Estimates for ideal, clean interfaces

compound, theory, remark, work of separation [J/m²]
half-Heusler ThNiSn(110) covered by tetragonal CuAu(110), ML-predicted r²SCAN+rVV10, this method failed a lab check: work of separation, 2.57